Approximate values: calculated results with some random noise added.

Method: approximate HSE06; property: complex binding energy (positive means attraction) for neutral defects; structure: the N(O)-Hᵢ associate in monoclinic hafnia; value: 5.03 eV.
The approximate r²SCAN prediction for the three-dimensional migration energy of diffusion of indium-site tin via indium vacancies in zinc-blende indium phosphide (-2 charge state) is 2.3 eV.
System: a Σ = 5 (310) boundary in molybdenum containing oxygen in interstitial void 3; functional: approximate r²SCAN; E_seg per defect: about -2.12 eV.
The predicted migration energy along [0 1 0] for Clᵢ diffusion in θ-aluminum oxide (+1 charge state), using approximate r²SCAN, is about 0.05 eV.
The entry for diffusion of titanium-site ruthenium via titanium vacancies in C54 titanium disilicide records the approximate r²SCAN migration energy along [0 1 1] as about 4.3 eV.
The approximate HSE06 data give the complex binding energy (positive means attraction) for neutral defects for the Al(La)-N(O) associate in hexagonal lanthana (P-3m1) as about 0.59 eV.
The table lists the approximate r²SCAN maximum E_saddle among steps that move the dopant for diffusion of iridium-site silver via iridium vacancies in fcc iridium as 1.14 eV.
The approximate HSE06 prediction for the ΔE (substituting for Si in bulk Si₀.₅Ge₀.₅, relative to the main interface site) of substitutional Ga on Ge or Si sites at the Si₀.₅Ge₀.₅/Si(110) interface (1.19×10¹⁴ per cm²) (remark: the alloy is an ordered stand-in) is about -0.1 eV.
Turning to Znᵢ diffusion in α-quartz silica (neutral), the approximate r²SCAN upper limit on E_mig for 3D diffusion amounts to about 0.9 eV.
For a bilayer with HfSSe on top of HfS₂, we find the approximate r²SCAN+rVV10 with HSE06 band edges conduction band offset of HfSSe with respect to HfS₂ to be about 0.1 eV.
At the approximate r²SCAN (VASP, unrelaxed) level, the shift in the Schottky barrier for electrons for B for Si in plane 2 (site 4, with 1 Ti and 4 Si as neighbours) at a contact of amorphous Ti0.50Si0.50 on Si, sample 15 is 0.32 eV.
